Properties predicted by machine learning.

crystal, space group, theory, intraband plasma frequency [eV]
Bi3S, R-3m, ML-r2SCAN+rVV10, 5.36
Ti12Al3IrW4, C2/m, ML-r²SCAN, 2.07